# Properties predicted by machine learning for known or invented materials (not first-principles results)

When the (100) surface of HfCoZnAl (F-43m) is calculated with ML-r²SCAN, the work function is 4.12 eV.
When the (110) Y₄MgAl surface (F4̄3m, no. 216) is calculated with ML-r²SCAN, the work function is 3.29 eV.
When the (301) surface of FeRh8 (I4/mmm) is calculated with ML-r²SCAN, the work function is 5.06 eV.
When the (101) Sc₂Mo₂C₃ surface (C2/m, no. 12) is calculated with ML-r2SCAN+rVV10, the work function is 3.79 eV.